These calculated values have been blurred a little, so none is exact

formula	symmetry	system	method	result
diamond cubic Si	Fd-3m	Pt on Si's site next to Sn on Si's site	approximate HSE06	transition level above valence band (+2/+1) 0.08 eV
HfSiO4	-	+3 state of Mn(i), zircon-type, unpaired electrons: 4	approximate r2SCAN	energy barrier for diffusion (excluding formation) (along [0 0 1]) 0.62 eV